Estimates, from a fitted model

# ML-estimated band gap E_g [eV]; ML-estimated thermal conductivity κ [W/(cm K)]; ML-estimated average atomic volume [Å^3]; ML-estimated hardness [gigapascals]
CrP2(PbO2)6: 2.6 0.010 15.5 2.92
TiNi0.92Mg0.08W0.028O3: 2.5 0.044 10.0 8.4
Sr2MoO5: 3.5 0.019 14.8 4.45
Pt5.94Pd0.06Se5Cl2: 1.2 0.026 21 2.53
Cs2RbSbBr6: 2.5 0.0030 40 0.56
tin(II) metaphosphate: 5.1 0.026 13.9 4.30
LiCu3TiSe3.76Te0.24 (space group No. 215): 1.8 0.021 21 2.97
Mn3AsO4Br: 3.5 0.019 15.8 3.25
Rb2SeBr6: 2.1 0.0056 32 0.79
CdPtSe2: 0.8 0.024 22 1.45
Ag5P(Se2Cl)2 (space group No. 38): 2.3 0.0021 23 0.99
CaMg1.7Zn0.3N2: 2.9 0.044 13.5 7.7
Ge1.8Sn0.2O5: 4.6 0.067 13.6 7.8
BaLa2Te5O11.2S2.8: 2.9 0.013 18.8 2.95
FeSi0.1Ge0.9O3: 2.6 0.035 11.5 7.4
HfGeS4: 2.3 0.021 22 3.42